Values estimated by a neural network for possibly hypothetical materials (not simulated directly).

We ran ML-r2SCAN with hybrid band edges on Si covered by amorphous Ge<sub>0.4</sub>Si<sub>0.6</sub>O<sub>2</sub> (remark: a learned potential made the glass; this method failed a lab check) and found that its electron barrier is 2.04 eV. We ran ML-r2SCAN with hybrid band edges on Si covered by amorphous Ta<sub>0.7</sub>Sc<sub>0.3</sub>O<sub>2.2</sub> (remark: a learned potential made the glass; this method failed a lab check) and found that its electron barrier is 0.83 eV. We ran ML-r2SCAN with hybrid band edges on 3C-SiC covered by amorphous BaO (remark: a learned potential made the glass; this method failed a lab check) and found that its electron barrier is 1.44 eV. When amorphous Hf0.7Al0.3O1.85 on Ge is calculated with ML-r2SCAN with hybrid band edges (remark: a learned potential made the glass; this method failed a lab check), the electron barrier is 2.83 eV. We ran ML-r2SCAN with hybrid band edges on 4H-SiC covered by amorphous B<sub>0.6</sub>Ho<sub>0.4</sub>O<sub>0.91</sub>N<sub>0.39</sub> (remark: a learned potential made the glass; this method failed a lab check; 4f levels left out) and found that its electron barrier is 1.32 eV. When GaN covered by amorphous Ho<sub>0.8</sub>Ga<sub>0.2</sub>O<sub>1.5</sub> is calculated with ML-r2SCAN with hybrid band edges (remark: a learned potential made the glass; this method failed a lab check; 4f levels left out), the electron barrier is 1.19 eV. We ran ML-r2SCAN with hybrid band edges on 3C-SiC covered by amorphous Ta<sub>0.7</sub>Ho<sub>0.3</sub>O<sub>2.2</sub> (remark: a learned potential made the glass; this method failed a lab check; 4f levels left out) and found that its electron barrier is 1.74 eV. When ML MoSe<sub>2</sub> covered by amorphous Si<sub>0.4</sub>Zr<sub>0.6</sub>O<sub>2</sub> is calculated with ML-r2SCAN with hybrid band edges (remark: a learned potential made the glass; this method failed a lab check), the electron barrier is 1.64 eV. When ML MoS<sub>2</sub> covered by amorphous Sc<sub>0.8</sub>Sm<sub>0.2</sub>O<sub>0.91</sub>N<sub>0.39</sub> is calculated with ML-r2SCAN with hybrid band edges (remark: a learned potential made the glass; this method failed a lab check; 4f levels left out), the electron barrier is 2.47 eV. We ran ML-r2SCAN with hybrid band edges on amorphous Zr0.9Si0.1O2 on monolayer WSe2 (remark: a learned potential made the glass; this method failed a lab check) and found that its electron barrier is 1.08 eV. When GaN covered by amorphous Nb<sub>0.9</sub>B<sub>0.1</sub>O<sub>2.4</sub> is calculated with ML-r2SCAN with hybrid band edges (remark: a learned potential made the glass; this method failed a lab check), the electron barrier is 0.77 eV. When amorphous Y0.8Ti0.2O1.6 on In2AsP is calculated with ML-r2SCAN with hybrid band edges (remark: a learned potential made the glass; this method failed a lab check), the electron barrier is 2.72 eV. When 4H-SiC covered by amorphous Sc<sub>0.8</sub>La<sub>0.2</sub>O<sub>1.29</sub>N<sub>0.14</sub> is calculated with ML-r2SCAN with hybrid band edges (remark: a learned potential made the glass; this method failed a lab check), the electron barrier is 0.38 eV. We ran ML-r2SCAN with hybrid band edges on Si<sub>3</sub>Ge covered by amorphous Ta<sub>0.7</sub>Si<sub>0.3</sub>O<sub>2.35</sub> (remark: a learned potential made the glass; this method failed a lab check) and found that its electron barrier is 0.97 eV. When Ga<sub>2</sub>AsP covered by amorphous Hf<sub>0.7</sub>B<sub>0.3</sub>O<sub>1.85</sub> is calculated with ML-r2SCAN with hybrid band edges (remark: a learned potential made the glass; this method failed a lab check), the electron barrier is 1.99 eV. When SiGe covered by amorphous Tl<sub>2</sub>O<sub>3</sub> is calculated with ML-r2SCAN with hybrid band edges (remark: a learned potential made the glass; this method failed a lab check), the electron barrier is 0.19 eV.